Formula	Symmetry	System	Theory	Remark	Result
PbHf2O5	Pmmn, orthorhombic	-	ML-HSE06	-	static dielectric constant ε0 38
CaAuGa2	Pnma, orthorhombic	Ga and Au on each other's sites, charge: 0	ML-r2SCAN	-	defect formation energy E_form of a closely spaced antisite pair 0.5 eV
BaCaB2Rh3O	Fmmm, orthorhombic	-	ML-r2SCAN	-	G-modulus 62 GPa
K11Nb7SnBr34	P3m1, trigonal	-	ML-r2SCAN+rVV10	-	effective mass of a hole (m*h) 7 m_0
a-HfO2–Cr3Cu interface	-	-	ML-r2SCAN	a learned potential made the glass; this method failed a lab check	effective workfunction Φ_eff 3.9 eV
NiGeF6 (01-12)	R-3, rhombohedral	from the bulk band edges	ML-HSE06	-	ionisation energy 10.9 eV
YZn12/GaSb(110) metal-semiconductor junction	-	-	ML-r2SCAN	-	energy per unit interface area 0.7 J/m2
MgNi10Pt17Ag8	P-3m1	-	ML-r2SCAN	-	G-modulus 68 GPa
BaVOF4	Fdd2, orthorhombic	-	ML-r2SCAN+U	-	predicted band gap Eg 2.3 eV
Ba2Ga10B4PtRh8	I-4m2	(100) surface	an ML model of the study of adsorption in HSE06+D4 (starting from r2SCAN's structures)	-	adsorption energy E_ads of CO calculated using HSE06 with the D4 dispersion correction -1.7 eV
Ba7Br2Cl12	P-6, hexagonal	-	ML-r2SCAN+rVV10	-	formation energy per atom -2.9 eV atom⁻¹
junction between NaSbO3 and LaGa0.75Al0.25O3, strained to LaAl0.75Sc0.25O3 (001)	-	-	an ML model of a dielectric-dependent hybrid + spin-orbit coupling	this method failed a lab check	conduction band offset (LaAl0.25Ga0.75O3 relative to NaSbO3) 2.9 eV
junction between Ga0.875In0.125As and In0.4375Al0.5625As0.1875P0.8125, strained to GaAs (001)	-	-	ML-HSE06 + spin-orbit coupling	this method failed a lab check	conduction band offset (In0.4375Al0.5625As0.1875P0.8125 relative to In0.125Ga0.875As) 0.3 eV
amorphous 74SiO2–21.9SrO–4.2Lu2O3 (mol%)	-	-	ML-r2SCAN	a learned potential made the glass	energy of formation per atom -3.0 eV atom⁻¹
Nd(SO3)Br	Pnma, orthorhombic	-	ML-HSE06	4f levels left out	predicted band gap Eg 5.7 eV
Zr3TaW2TcNiC4	P4mm	(100) surface	ML-r2SCAN	-	electron work function 4.0 eV